Formula; Method; Result
fluorite CaF2 (110)/orthorhombic Au2O3 (110) stack; ML-r²SCAN+rVV10 with HSE06 band edges; valence band offset of CaF2 with respect to Au2O3 -2.63 eV
Fm-3m NaCl(100) on Pa-3 MgSe2(110); ML-r²SCAN+rVV10 with HSE06 band edges; valence band offset of NaCl with respect to MgSe2 -2.95 eV